Surrogate-model predictions

Q: What does estimated r2SCAN+rVV10 give for CrO₂ (100) (P4₂/mnm)/CdSe (10-10) (P6₃mc) (remark: this method failed a lab check: work of separation)?
A: The separation work is 0.75 J/m².

Task: estimate the estimated r2SCAN+rVV10 result for a Ba (110)/Mo-terminated cubic perovskite-type SrMoO₃ (001) stack (remark: this method has passed no lab check, and failed one on pairs that react).
Answer: ideal work of separation (W_sep) 1.9 J/m²

Task: estimate the estimated r2SCAN+rVV10 result for Fm-3m ErSb(100) on P63/mmc Er(0001).
Answer: separation work 2.15 J/m²

Q: What does estimated r2SCAN+rVV10 give for Co₂MnAl (110) (Fm-3m)/CuInS₂ (110) (I-42d) (remark: this method failed a lab check: work of separation)?
A: The separation work is 1.82 J/m².

Q: What does estimated r2SCAN+rVV10 give for a Pd (111)/TaN (10−11) (ε-TaN type) stack (remark: this method has passed no lab check, and failed one on pairs that react)?
A: The ideal work of separation (W_sep) is 3.58 J/m².

Task: estimate the estimated r2SCAN+rVV10 result for Pt₂Si (100) (I4/mmm)/Nb₂Se₉ (001) (P-1) (remark: this method failed a lab check: work of separation).
Answer: separation work 1.04 J/m²

Task: estimate the estimated r2SCAN+rVV10 result for HoRh (111) (Pm-3m)/LaRu₂ (111) (Fd-3m).
Answer: separation work 3.12 J/m²

Q: What does estimated r2SCAN+rVV10 give for DyH₂ (111) (Fm-3m)/Ba₂Bi₂O₅ (011) (P2₁/c) (remark: this method failed a lab check: work of separation)?
A: The separation work is 1.24 J/m².

Task: estimate the estimated r2SCAN+rVV10 result for HfN (100) (Fm-3m)/Ti₅Al₂C₃ (0001) (R-3m).
Answer: separation work 2.61 J/m²

Task: estimate the estimated r2SCAN+rVV10 result for HfSi (001) (Pnma)/InVO₄ (010) (Cmcm) (remark: this method failed a lab check: work of separation).
Answer: separation work 1.85 J/m²

Q: What does estimated r2SCAN+rVV10 give for Co₂MnSi (111) (Fm-3m)/TaAs (001) (I4₁md)?
A: The separation work is 5.02 J/m².

Task: estimate the estimated r2SCAN+rVV10 result for Tm (10-11) (P6₃/mmc)/LuMg (110) (Pm-3m).
Answer: separation work 2.11 J/m²

Task: estimate the estimated r2SCAN+rVV10 result for SnF₃ (100) (Fm-3m)/LaOBr (001) (P4/nmm).
Answer: separation work 0.41 J/m²

Task: estimate the estimated r2SCAN+rVV10 result for Pnma LaGaO3(100) on F-43m ZnS(110).
Answer: separation work 1.3 J/m²

Q: What does estimated r2SCAN+rVV10 give for Be(0001) on Si3N4(10−10) (α-silicon nitride structure) (remark: this method failed its lab check)?
A: The ideal work of separation (W_sep) is 2.43 J/m².

Q: What does estimated r2SCAN+rVV10 give for MoSe₂ (0001) (P6₃/mmc)/LaRhO₃ (110) (Pnma)?
A: The separation work is 0.75 J/m².